Estimates from a network trained on simulations for real and hypothetical materials (not calculations):

Task: estimate the ML model of a dielectric-dependent hybrid + SOC result for BaZrO3/PbSnO3, pseudomorphic on NaNbO3(001) (remark: this method failed a lab check).
Answer: band offset CBM(PbSnO3) − CBM(BaZrO3) -1.21 eV

Task: estimate the ML model of a dielectric-dependent hybrid + SOC result for LaGaO3/AgTaO3 on PbTiO3(001) (remark: this method failed a lab check).
Answer: band offset CBM(AgTaO3) − CBM(LaGaO3) -1.76 eV

Q: What does an ML model of a dielectric-dependent hybrid + SOC give for β-Ga1.5In0.5O3/β-Al1.25In0.5Ga0.25O3, pseudomorphic on β-Sc0.25In0.5La1.25O3(−201) (remark: this method failed a lab check)?
A: The band offset CBM(β-Al1.25In0.5Ga0.25O3) − CBM(β-In0.5Ga1.5O3) is 0.72 eV.

Task: estimate the ML model of a dielectric-dependent hybrid + SOC result for La0.5Bi0.5Al0.75Sc0.25O3/NaSb0.5Ta0.5O3, pseudomorphic on Ba0.5Sr0.5TiO3(001) (remark: this method failed a lab check).
Answer: band offset CBM(NaTa0.5Sb0.5O3) − CBM(La0.5Bi0.5Al0.75Sc0.25O3) 0.09 eV

Q: What does an ML model of a dielectric-dependent hybrid + SOC give for β-Al0.5In0.5GaO3/β-Al1.5Ga0.5O3 on β-In0.25Ga1.75O3(001) (remark: this method failed a lab check)?
A: The band offset CBM(β-Al1.5Ga0.5O3) − CBM(β-Al0.5In0.5GaO3) is 1.13 eV.

Task: estimate the ML model of a dielectric-dependent hybrid + SOC result for KNbO3/K0.5Ag0.5Ta0.75Sb0.25O3, pseudomorphic on PrScO3(001) (remark: this method failed a lab check).
Answer: band offset CBM(K0.5Ag0.5Ta0.75Sb0.25O3) − CBM(KNbO3) 0.82 eV

Task: estimate the ML model of a dielectric-dependent hybrid + SOC result for Y0.5Bi0.5Al0.5Lu0.5O3/RbNbO3, pseudomorphic on CaTiO3(001) (remark: this method failed a lab check).
Answer: band offset CBM(RbNbO3) − CBM(Y0.5Bi0.5Al0.5Lu0.5O3) -2.23 eV

Task: estimate the ML model of a dielectric-dependent hybrid + SOC result for Ba0.5Sr0.5Ti0.5Ge0.5O3/SrTi0.25Hf0.75O3, pseudomorphic on YInO3(001) (remark: this method failed a lab check).
Answer: band offset CBM(SrHf0.75Ti0.25O3) − CBM(Ba0.5Sr0.5Ti0.5Ge0.5O3) 0.22 eV

Task: estimate the ML model of a dielectric-dependent hybrid + SOC result for NaTaO3/CaHfO3, pseudomorphic on Ba0.5Pb0.5TiO3(001) (remark: this method failed a lab check).
Answer: band offset CBM(CaHfO3) − CBM(NaTaO3) 2.33 eV

Q: What does an ML model of a dielectric-dependent hybrid + SOC give for β-Ga1.5Al0.5O3/β-AlGa0.5In0.5O3, pseudomorphic on β-Al0.25In0.5Ga1.25O3(010) (remark: this method failed a lab check)?
A: The band offset CBM(β-AlIn0.5Ga0.5O3) − CBM(β-Al0.5Ga1.5O3) is -0.26 eV.

Q: What does an ML model of a dielectric-dependent hybrid + SOC give for SrGe0.25Sn0.75O3/CaGeO3, pseudomorphic on NaTa0.5Sb0.5O3(001) (remark: this method failed a lab check)?
A: The band offset CBM(CaGeO3) − CBM(SrSn0.75Ge0.25O3) is -0.02 eV.

Q: What does an ML model of a dielectric-dependent hybrid + SOC give for BaTiO3/LaScO3, pseudomorphic on KTa0.25Nb0.75O3(001) (remark: this method failed a lab check)?
A: The band offset CBM(LaScO3) − CBM(BaTiO3) is 2.82 eV.